Surrogate-model predictions:

Within ML-HSE06 + SOC, the junction between InAs1−xPx (x = 0.875) and In0.1875Al0.75Ga0.0625As on a (001) In0.75Al0.25As substrate (remark: this method failed a lab check) is found to have a hole barrier from the first layer into the second of -0.11 eV.